Machine-learning estimates for materials that may not exist (not first-principles results):

Within ML-r2SCAN+rVV10, amorphous Si0.7La0.15B0.11Al0.04O0.91N0.63 (remark: a learned potential made the glass) is found to have a Young's modulus of 111 GPa.
PtGe on O-terminated diamond(001) was studied in ML-r2SCAN, where its energy per unit interface area equals -0.89 J/m^2.